Estimates, from a fitted model

Each compound, then its ML-estimated thermal conductivity k [W/(cm K)]
hafnium manganese oxide HfMn2O2, 0.075
Sc3Fe5O12, 0.078
Cu1.96Se0.25S0.75, 0.0097
Br1 O4 Y3, 0.0478
O9 Sb2 Ti2, 0.088
yttrium nickel arsenide YNiAs, 0.092
Mo2 O11 Se1 Zn3, 0.0164
intermetallic Ga2Fe, 0.0323
intermetallic Sr0.1Yb0.9Mg2Bi2, 0.0239
potassium tin oxide K2SnO2 (P212121), 0.0174
Mn3Si2Pt6, 0.132
Ge1 Sc1 Te3, 0.0154
As1 Ni1 Pt1 (F-43m), 0.094
indium tin telluride InSnTe3, 0.0056
cadmium calcium oxide Cd0.89Ca0.11O, 0.0343
F2 O6 P2 Zr1, 0.0397